According to ML-r2SCAN, the interface between Hf3Si2 and β-Ga2O3(001) has an interfacial energy of -2.06 J/m².

According to an ML model of a dielectric-dependent hybrid+SOC, a PbTiO3/Ca0.5Sr0.5HfO3 heterostructure on LaScO3(001) (remark: this method failed a lab check) has a band offset VBM(PbTiO3) − VBM(Sr0.5Ca0.5HfO3) of 1.57 eV.

According to ML-r2SCAN, ordered Nd3Al0.5In0.5CoS7 (P42/mmc) has an effective hole mass of 5.0 m_e.

According to ML-r2SCAN, Ba2NiPdZn6 (Fm-3m) has an estimated energy gap of 0.00 eV.

At the ML-r²SCAN with HSE06's shift level, Se0.65Te0.3Si0.05 glass (remark: a learned potential made the glass; this method failed a lab check) shows an estimated optical band gap Eg from the Tauc plot of 0.93 eV.

According to ML-HSE06, Ra8Ca4Cu4O19 (P-4m2) has an estimated energy gap of 1.13 eV.

At the ML model of a dielectric-dependent hybrid+SOC level, a SrGe0.75Hf0.25O3/AgSb0.25Nb0.75O3 heterostructure on KTaO3(001) (remark: this method failed a lab check) shows a band offset CBM(AgNb0.75Sb0.25O3) − CBM(SrHf0.25Ge0.75O3) of -1.30 eV.

At the ML-HSE06 on a learned potential's paths level, vacancy-mediated La self-diffusion in La3O4Cl (P4/mmm) (ion charge: 3, path: the easiest) shows a migration energy ΔEm of 2.03 eV.

At the ML-r²SCAN with HSE06 band edges level, Ta5Si3 on AlN(10-10) (remark: this method failed a lab check) shows a Schottky barrier Φn of 2.50 eV.

At the ML-r²SCAN+rVV10 with HSE06 band edges level, Pm-3m CoGa(110) on I-42d CuGaSe2(103) (remark: this method failed a lab check) shows a Schottky barrier Φn of 0.56 eV.

According to ML-r²SCAN with HSE06's shift, Sn0.39Si0.32B0.29O1.86 glass (remark: a learned potential made the glass; this method failed a lab check) has an estimated optical band gap Eg from the Tauc plot of 3.85 eV.

According to ML-r²SCAN with HSE06 band edges, Bi vacancy in Ba2Bi2O5 (P21/c) (remark: further charges may be stable) has a (+/0) thermodynamic transition level above the valence band edge of 0.73 eV.